Please note that all values here are machine-learned estimates of the indicated method's results, not actual calculations or measurements. Some random noise has been added.

Note on an interstitial Zn atom in the interfacial region of YCu2/Si(111) (remark: an idealized interface): segregation energy (final minus initial energy as the dopant leaves the semiconductor interior for the best interface site) with ML-r2SCAN is -2.7 eV.
The ML-r2SCAN result for the dopant segregation energy (best interface site relative to the semiconductor interior, negative if the interface is preferred) of In on the Si sublattice in the interfacial region of VSi2/Si(110) (remark: an idealized interface) is -1.3 eV.
ML-r2SCAN | one Cl atom in an interstitial position in the interfacial region of Os (hcp)/Si(110) (remark: an idealized interface) | segregation energy per atom (most stable interface position minus a position inside the semiconductor) | -1.27 eV
Note that the ML-r2SCAN segregation energy (best interface site versus semiconductor bulk, negative values favour pile-up) for Bi substituting for Si at the interface between LaRh2 and SiGe(001) (remark: an idealized interface) is -1.69 eV.
If you need the segregation energy (energy change on moving the dopant from inside the semiconductor to its most stable interface site) for vanadium at an interstitial site located at the Si(001)/Nb3Ge (A15) boundary (remark: an idealized interface), ML-r2SCAN gives -1.73 eV.
The dopant segregation energy for As occupying one Si site at an interface site in the Nb/SiGe(110) stack (remark: an idealized interface), according to ML-r2SCAN, is -1.1 eV.
